Machine-learning estimates for materials that may not exist

- (110)-oriented Al3BAs4 surface (space group No. 8): ML-r²SCAN+rVV10 ionization potential 5.49 eV